At the ML-r2SCAN+U level, the magnesium beryllium nickel oxide Mg6BeNiO8 (space group P4/mmm) shows a largest phonon band gap of 9 cm⁻¹.

At the ML-r²SCAN level, the Rh-Tl compound RhTl (space group Cm) shows a largest phonon band gap of 6 cm⁻¹.

According to ML-r2SCAN+U, the lanthanum chromium oxide LaCrO3 (space group R-3c) has a largest phonon band gap of 71 cm⁻¹.

According to ML-r²SCAN, the samarium yttrium nitride Sm3YN (space group Pm-3m) has a largest phonon band gap of 118 cm⁻¹.

At the ML-r²SCAN level, PdMn (space group P1) shows a largest phonon band gap of 3 cm⁻¹.

At the ML-r2SCAN+U level, the scandium vanadium lithium oxide ScVLiO6 (space group P63) shows a largest phonon band gap of 256 cm⁻¹.

According to ML-r²SCAN, BaSrPd2SeSO4 (space group P-1) has a largest phonon band gap of 146 cm⁻¹.

According to ML-r²SCAN, Ca2Sb2S7 (space group Fd-3m) has a largest phonon band gap of 15 cm⁻¹.

At the ML-r2SCAN+rVV10 level, C6H4Cl2CuN2 (space group Cc) shows a largest phonon band gap of 1529 cm⁻¹.

According to ML-r2SCAN+rVV10, Fe2Sb3Mo3I10 (space group C2/c) has a largest phonon band gap of 23 cm⁻¹.

According to ML-r²SCAN, the strontium calcium titanium oxide SrCa3Ti2O8 (space group R3m) has a largest phonon band gap of 31 cm⁻¹.

According to ML-r²SCAN, the strontium niobium oxide Sr2Nb2O7 (space group P21) has a largest phonon band gap of 35 cm⁻¹.

According to ML-r²SCAN, the neodymium neptunium oxide Nd6NpO12 (space group R-3) has a largest phonon band gap of 35 cm⁻¹.

According to ML-r2SCAN+U, BeCuF4 (space group P21/c) has a largest phonon band gap of 100 cm⁻¹.

According to ML-r²SCAN, RbEuCrMoO8 (space group C2/m) has a largest phonon band gap of 270 cm⁻¹.

At the ML-r²SCAN level, Np2Cd7Ga7P7O12 (space group P-1) shows a largest phonon band gap of 46 cm⁻¹.